Estimates for ideal, clean interfaces

Calculations on hexagonal MoC(10-10)/fcc Al(100) with surrogate r2SCAN+rVV10 yield a work of separation of 4.4 J m⁻². With surrogate r2SCAN+rVV10, we obtain for bcc Na(111)/cubic ZrB12(111) a work of separation of 2 J m⁻². With surrogate r2SCAN+rVV10, we obtain for P-31m Ta2N(10-10) on Pnma Ni3B(001) a work of separation of 4.5 J m⁻². With surrogate r2SCAN+rVV10, we obtain for rhombohedral Ni3C(01-12)/SnSe(100) (Pnma) (remark: this method failed a lab check: work of separation) a work of separation of 2.3 J m⁻². With surrogate r2SCAN+rVV10, we obtain for R-3m PtCoO2(0001) on Fm-3m ThO2(111) (remark: this method failed a lab check: work of separation) a work of separation of 2.5 J m⁻². With surrogate r2SCAN+rVV10, we obtain for fcc Pd(100)/trigonal AgScSe2(10-14) (remark: this method failed a lab check: work of separation) a work of separation of 2 J m⁻². With surrogate r2SCAN+rVV10, we obtain for rutile IrO2(110)/rock-salt LiF(100) (remark: this method failed a lab check: work of separation) a work of separation of 1 J m⁻². Calculations on perovskite CaSnO3(010)/cubic AlP(100) with surrogate r2SCAN+rVV10 yield a work of separation of 2.4 J m⁻². With surrogate r2SCAN+rVV10, we obtain for P21/m MoTe2(001) on P63/m Nb3S4(10-10) a work of separation of 1.1 J m⁻². Calculations on I4/m Nb5Se4(100) on Pna21 MgSiN2(010) with surrogate r2SCAN+rVV10 (remark: this method failed a lab check: work of separation) yield a work of separation of 0.4 J m⁻². With surrogate r2SCAN+rVV10, we obtain for cubic Ho2O3(110)/cubic In2O3(110) a work of separation of 3 J m⁻². With surrogate r2SCAN+rVV10, we obtain for La2SiO5(−101) with a Ba(110) overlayer (remark: this method failed a lab check: a work of adhesion's change between two substrates) a work of separation of 0.7 J m⁻². Calculations on NaTaO3(120) with a Mg(0001) overlayer with surrogate r2SCAN+rVV10 (remark: this method failed a lab check: a work of adhesion's change between two substrates) yield a work of separation of 0.9 J m⁻². Calculations on Fdd2 PtF4(010) on P4/nmm TmOI(001) with surrogate r2SCAN+rVV10 yield a work of separation of 0.2 J m⁻². Calculations on tetragonal CuInSe2(101)/tetragonal Cu2ZnGeSe4(101) with surrogate r2SCAN+rVV10 yield a work of separation of 1.4 J m⁻². Calculations on δ-NbN(100)/B2 YAg(111) with surrogate r2SCAN+rVV10 yield a work of separation of 1.9 J m⁻².